Estimated by a model fitted to DFT

Formula; Space group; System; Functional; Remark; Result
bixbyite In2O3; Ia-3; single Se atom replacing O next to Ca at a site normally held by In; estimated HSE06; shallow levels aren't counted; transition level for +3/+1 relative to the VBM 1.23 eV
alpha-SnO; P4/nmm; complex of a Fe_Sn substitution and zinc on the tin site; ML-estimated HSE06; shallow levels aren't counted; transition level above valence band (0/-1) 0.37 eV